{"formula": "polar orthorhombic hafnia-type HfO2(100)/Cu3Au(111) interface", "xc": "ML-r²SCAN+rVV10 with HSE06 band edges", "n-type SBH [eV]": 1.94}
{"formula": "CeO2(111)/Cr(110) interface", "xc": "ML-r²SCAN+rVV10 with HSE06 band edges", "n-type SBH [eV]": 0.61}
{"formula": "zinc blende-type SiC(110)/In(101) interface", "xc": "ML-r²SCAN+rVV10 with HSE06 band edges", "n-type SBH [eV]": 0.56}
{"formula": "Y2O3(110)/Ag(111) interface", "xc": "ML-r²SCAN+rVV10 with HSE06 band edges", "n-type SBH [eV]": 2.78}
{"formula": "KCl(110)/Ga(010) interface", "xc": "ML-r²SCAN+rVV10 with HSE06 band edges", "n-type SBH [eV]": 2.83}
{"formula": "LaGaO3(100)/Cu(001) interface", "xc": "ML-r²SCAN+rVV10 with HSE06 band edges", "n-type SBH [eV]": 1.97}
{"formula": "BaWO4(001)/Zn(0001) interface", "xc": "ML-r²SCAN+rVV10 with HSE06 band edges", "n-type SBH [eV]": 2.00}
{"formula": "YAlO3(100)/Cr(110) interface", "xc": "ML-r²SCAN+rVV10 with HSE06 band edges", "n-type SBH [eV]": 2.74}
{"formula": "CaF2(110)/Mo(110) interface", "xc": "ML-r²SCAN+rVV10 with HSE06 band edges", "n-type SBH [eV]": 3.45}
{"formula": "LaScO3(001)/Be(0001) interface", "xc": "ML-r²SCAN+rVV10 with HSE06 band edges", "n-type SBH [eV]": 2.02}
{"formula": "CaWO4(001)/Au(111) interface", "xc": "ML-r²SCAN+rVV10 with HSE06 band edges", "n-type SBH [eV]": 1.86}
{"formula": "Na2O(111)/Ni(001) interface", "xc": "ML-r²SCAN+rVV10 with HSE06 band edges", "n-type SBH [eV]": 2.51}
{"formula": "Ir(111) on KMgF3(110) (cubic perovskite structure)", "xc": "ML-r²SCAN+rVV10 with HSE06 band edges", "n-type SBH [eV]": 4.09}
{"formula": "Hf-terminated SrHfO3(010)/Al3Sc(111) interface", "xc": "ML-r²SCAN+rVV10 with HSE06 band edges", "n-type SBH [eV]": 1.88}
{"formula": "LaInO3(001)/Ru(0001) interface", "xc": "ML-r²SCAN+rVV10 with HSE06 band edges", "n-type SBH [eV]": 1.49}
{"formula": "CaZrO3(001)/Pt(001) interface", "xc": "ML-r²SCAN+rVV10 with HSE06 band edges", "n-type SBH [eV]": 2.63}
{"formula": "Re(0001) on TeO2(101) (paratellurite structure)", "xc": "ML-r²SCAN+rVV10 with HSE06 band edges", "n-type SBH [eV]": 1.87}
{"formula": "LaGaO3(010)/Pb(001) interface", "xc": "ML-r²SCAN+rVV10 with HSE06 band edges", "n-type SBH [eV]": 2.51}
{"formula": "NiAl(110) on SnO2(110) (rutile structure)", "xc": "ML-r²SCAN+rVV10 with HSE06 band edges", "n-type SBH [eV]": -0.32}
{"formula": "corundum-type Al2O3(01−12)/Na(110) interface", "xc": "ML-r²SCAN+rVV10 with HSE06 band edges", "n-type SBH [eV]": 2.90}
{"formula": "SnO2(110)/Rh(111) interface", "xc": "ML-r²SCAN+rVV10 with HSE06 band edges", "n-type SBH [eV]": 0.17}
{"formula": "LiTaO3(11−20)/Ta(110) interface", "xc": "ML-r²SCAN+rVV10 with HSE06 band edges", "n-type SBH [eV]": 1.08}
{"formula": "Nb2O5(100)/Y(0001) interface", "xc": "ML-r²SCAN+rVV10 with HSE06 band edges", "n-type SBH [eV]": 0.39}
{"formula": "BaO(001)/Fe(110) interface", "xc": "ML-r²SCAN+rVV10 with HSE06 band edges", "n-type SBH [eV]": 0.68}
{"formula": "HfGeO4(001)/Zn(0001) interface", "xc": "ML-r²SCAN+rVV10 with HSE06 band edges", "n-type SBH [eV]": 1.32}
{"formula": "SrO-terminated SrTiO3(001)/Re(0001) interface", "xc": "ML-r²SCAN+rVV10 with HSE06 band edges", "n-type SBH [eV]": 0.64}
{"formula": "B2O3(01−11)/Re(0001) interface", "xc": "ML-r²SCAN+rVV10 with HSE06 band edges", "n-type SBH [eV]": 3.37}
{"formula": "Cu(111) on ZrO2(111) (baddeleyite structure)", "xc": "ML-r²SCAN+rVV10 with HSE06 band edges", "n-type SBH [eV]": 1.37}
{"formula": "LiNbO3(11−20)/Ga(010) interface", "xc": "ML-r²SCAN+rVV10 with HSE06 band edges", "n-type SBH [eV]": 0.65}
{"formula": "Li2O(110)/Sb(0001) interface", "xc": "ML-r²SCAN+rVV10 with HSE06 band edges", "n-type SBH [eV]": 4.51}
{"formula": "Pb(001) on MoO3(100) (molybdite structure)", "xc": "ML-r²SCAN+rVV10 with HSE06 band edges", "n-type SBH [eV]": 0.43}
{"formula": "Nb2O5(111)/Ir(001) interface", "xc": "ML-r²SCAN+rVV10 with HSE06 band edges", "n-type SBH [eV]": 0.90}